Estimates, from a fitted model

Table. ML-estimated electron affinity [eV].
Mg3Sb0.23Bi1.77 (P-3m1): 3.6
Zn0.86Sn1.14N2 (P6_3mc): 4.5
TeF6: 4.9
Ba2Mg2ZnTe5: 3.0
Mg4KP3: 2.3
Sm7Cl9O6: 2.7
Fe3KI6Cl: 3.6
GeH6CNF3: 2.0
Cs3P: 0.57
SnCu2BaTe4: 4.0
Zn1.64Sn0.36N2: 3.9
calcium disulfate (CaS2O7): 1.9